Surrogate-model predictions

1. film of Ru(0001) on Si-ended W<sub>5</sub>Si<sub>3</sub>(110): estimated r2SCAN+rVV10 (remark: this method has passed no lab check, and failed one on pairs that react) work of separation (WoS) 4.44 J m⁻²
2. ThRh<sub>3</sub>(100) (Pm-3m)/CuAl<sub>2</sub>(110) (I4/mcm): estimated r2SCAN+rVV10 work of interfacial separation 5.9 J m⁻²
3. SmRh(110) (Pm-3m)/FeSe<sub>2</sub>(101) (Pnnm): estimated r2SCAN+rVV10 (remark: this method failed a lab check: work of separation) work of interfacial separation 2.13 J m⁻²
4. ZrN(100) (Fm-3m)/PrBr<sub>3</sub>(11-20) (P6<sub>3</sub>/m): estimated r2SCAN+rVV10 (remark: this method failed a lab check: work of separation) work of interfacial separation 0.58 J m⁻²
5. FeNi<sub>3</sub>(100) (Pm-3m)/Rh<sub>2</sub>P(111) (Fm-3m): estimated r2SCAN+rVV10 work of interfacial separation 3.35 J m⁻²
6. CoGa<sub>3</sub>(100) (P4<sub>2</sub>/mnm)/ErMg(110) (Pm-3m): estimated r2SCAN+rVV10 work of interfacial separation 2.83 J m⁻²
7. ZrSiS(001) (P4/nmm)/ZnTiO<sub>3</sub>(10-14) (R-3): estimated r2SCAN+rVV10 (remark: this method failed a lab check: work of separation) work of interfacial separation 0.34 J m⁻²
8. CuTe(001) (Pmmn)/RuO<sub>2</sub>(100) (P4<sub>2</sub>/mnm): estimated r2SCAN+rVV10 work of interfacial separation 0.35 J m⁻²